Estimated by a model fitted to DFT

Calculations on P63mc AlN(10-10) on Pmc21 AlInN2(100) [wurtzite (11-20)] with estimated r2SCAN+rVV10 yield an ideal work of separation of 2.3 J/m².

Calculations on a NdHg (110)/Pd (111) junction with estimated r2SCAN+rVV10 yield an ideal work of separation of 3.4 J/m².

With estimated r2SCAN+rVV10, we obtain for a TaRu (110)/Nb₃B₄ (001) junction an ideal work of separation of 5.1 J/m².

With estimated r2SCAN+rVV10, we obtain for a Pd (111)/YCu₅ (101̄0) junction an ideal work of separation of 4.2 J/m².